Neural-network predictions for materials that may not exist:

Cu3In2Y in C2/m, No. 12 / ML-DFT (r2SCAN) / total solar absorptance of an opaque surface: 37 %
Ge6Ir12La3Pd7Sc in Pmm2, No. 25 / ML-DFT (r2SCAN) / total solar absorptance of an opaque surface: 42 %
CaMgIrGa in F-43m / ML-DFT (r2SCAN) / total solar absorptance of an opaque surface: 35 %
Bi2Pt3Te2 in I2_13, No. 199 / ML-DFT (r2SCAN) / total solar absorptance of an opaque surface: 41 %
Al2GaSn in Cm, No. 8 / ML-DFT (r2SCAN) / total solar absorptance of an opaque surface: 17 %
Al40Ba21 in P31m, No. 157 / ML-DFT (r2SCAN) / total solar absorptance of an opaque surface: 43 %
Ba7Ir7MoTi9 in P4/nmm, No. 129 / ML-DFT (r2SCAN) / total solar absorptance of an opaque surface: 51 %
Mo5SiV6 in Immm, No. 71 / ML-DFT (r2SCAN) / total solar absorptance of an opaque surface: 34 %
HfPSe2 in Cmcm, No. 63 / ML-DFT (r2SCAN) / total solar absorptance of an opaque surface: 56 %
InLa3Sb in Cmmm, No. 65 / ML-r²SCAN+rVV10 / total solar absorptance of an opaque surface: 49 %
BBa2Pt6Sc in R-3m, No. 166 / ML-DFT (r2SCAN) / total solar absorptance of an opaque surface: 47 %
Bi4InPd3Zn in I4/mmm, No. 139 / ML-DFT (r2SCAN) / total solar absorptance of an opaque surface: 32 %
Ca2GaIr2 in Immm, No. 71 / ML-DFT (r2SCAN) / total solar absorptance of an opaque surface: 49 %
GeRh2Zr in P4/mmm, No. 123 / ML-DFT (r2SCAN) / total solar absorptance of an opaque surface: 44 %
Co13Hf2Ni2Zn in R3m, No. 160 / ML-DFT (r2SCAN) / total solar absorptance of an opaque surface: 35 %
SrHf2Zn3 in Immm / ML-DFT (r2SCAN) / total solar absorptance of an opaque surface: 45 %